Approximate values: calculated results with some random noise added.

At the approximate HSE06+SOC level, the electron barrier from the first layer into the second for the Ge/In0.5Al0.5As0.125P0.875 heterojunction on a (110) Ge substrate (remark: this method failed a lab check: barrier for electrons) is about 0.01 eV.
Q: What is the approximate HSE06+SOC electron barrier from the first layer into the second for the CdTe/CdxMg1−xTe (x = 0.5) heterojunction on a (001) CdTe substrate? A: 0.42 eV.
Approximate HSE06+SOC electron barrier from the first layer into the second for AlAs0.5625P0.4375/GaAs on GaAs(110): 0.04 eV.
The value we adopt for the approximate HSE06+SOC electron barrier from the first layer into the second of the HgxZn1−xS (x = 0.5)/GaAs heterojunction on a (110) GaAs substrate (remark: this method failed a lab check: barrier for electrons) is about 0.32 eV.
For reference, the approximate HSE06+SOC electron barrier from the first layer into the second for the In0.5Ga0.5As0.6875Sb0.3125/In0.4375Al0.5625As0.5625Sb0.4375 heterojunction on a (001) InAs substrate is 0.9 eV.
In this work, the electron barrier from the first layer into the second for the Zn0.75Mg0.25S0.5Se0.5/ZnSe heterojunction on a (001) GaAs substrate at the approximate HSE06+SOC level is 0.0 eV.
This section concerns the InAs1−xPx (x = 0.1875)/InAs1−xPx (x = 0.875) heterojunction on a (110) InAs0.8125P0.1875 substrate, whose electron barrier from the first layer into the second in approximate HSE06+SOC is 0.01 eV.
